crystal, symmetry, functional, remark, result
amorphous As₄₅Sb₈Se₄₇, -, ML-r2SCAN, a learned potential made the glass, DC dielectric constant 14.0
C38H38N2, P-1, ML-r2SCAN+rVV10, -, ΔHf -0.01 eV per atom